ML estimates for materials that may not exist.

CrGeBaO₆ (C2/m, no. 12) / ML-HSE06 hybrid DFT / optical permittivity ε_opt 4.05
ReSiGeO₆ (P-42₁m, no. 113) / ML-r2SCANh / optical permittivity ε_opt 4.67
AgC₃O₅N₅ (P2₁/c, no. 14) / ML-r2SCAN meta-GGA / optical permittivity ε_opt 3.41
La₂NiScO₆ (Pna2₁, no. 33) / ML-HSE06 hybrid DFT / optical permittivity ε_opt 5.11
ZnBe₂Se₃ (P2/c, no. 13) / ML-r2SCAN meta-GGA / optical permittivity ε_opt 5.72
MgAl₂CS₂ (P-3m1, no. 164) / ML-r2SCAN meta-GGA / high-frequency dielectric constant ε_∞ (r2SCAN) 5.76
Y₇Ho₂In₇S₂₄ (Pm, no. 6) / ML-r2SCAN meta-GGA / high-frequency dielectric constant ε_∞ (r2SCAN) 6.27
(NO₂)W₂F₁₃ (P-1, no. 2) / ML-r2SCAN and r2SCAN+rVV10 / optical permittivity ε_opt 2.25
LiAuAlBS₄ (Fd-3, no. 203) / ML-r2SCAN meta-GGA / high-frequency dielectric constant ε_∞ (r2SCAN) 6.12
FrTaB₂O₆ (Pmn2₁, no. 31) / ML-r2SCAN+U and HSE06 / optical permittivity ε_opt 3.10
RbMgCl₃ (Pm-3m, no. 221) / ML-r2SCAN+U+rVV10 and HSE06 / optical permittivity ε_opt 2.75
LiCdBeGaO₄ (Pc, no. 7) / ML-HSE06 hybrid DFT / optical permittivity ε_opt 3.40